Approximate values: calculated results with some random noise added.

For the migration barrier (along [0 0 1]) of diffusion of interstitial In in β-silicon nitride (P6_3/m, singly positive), approximate r2SCAN yields about 0.1 eV.
The approximate r2SCAN prediction for the upper bound on the migration barrier (in all three dimensions) of Pt migration by the interstitial mechanism in ZnO (P63mc, wurtzite, charge 0) is about 1.42 eV.
The approximate HSE06 binding energy (positive if they attract) (between neutral defects) for the complex formed by a B dopant on a Si site and a B dopant on a Si site in zincblende Si0.5Ge0.5 (ordered alloy phase) (remark: B_Si–B_Si(-2) can rearrange into a lower defect; B_Si(-1) can rearrange into a lower defect) is -0.30 eV.
In the case of an oxygen divacancy in monoclinic hafnia, the binding energy (positive if they attract) (v_O(0) + v_O(0) → v_O–v_O(0)) from approximate r2SCAN is 0.2 eV.
For the Fm-3m MgS(100)/Cmce LaOS(110) heterointerface, the conduction offset (film less substrate) expected from approximate r2SCAN+rVV10 with HSE06 band edges is 0.27 eV.
[approximate HSE06] The migration barrier (in all three dimensions) for diffusion of interstitial Cl in zincblende gallium(III) phosphide (F-43m, singly negative) is about 0.5 eV.
Approximate r2SCAN puts the free energy of segregation to grain boundaries for Ag alloyed with O (T = 850 K) at about -0.58 eV.
The value we adopt for the approximate HSE06 binding energy (positive if they attract) (Fermi level at the valence band's top) of the complex formed by a B dopant on a Si site and a Mg dopant on a Si site in β-silicon nitride (remark: the host may rearrange around B_Si–Mg_Si(+1)) is 0.6 eV.
Within approximate HSE06, the metastable transition level below conduction band (+1/0) for a H interstitial in quartz (silicon dioxide) (P3_221) comes to 2.1 eV.
The value we adopt for the approximate PBE0 transition level above valence band (+2/-1) of the complex formed by a C dopant on an O site and a Ta dopant on a Hf site in m-hafnia is about 2.91 eV.
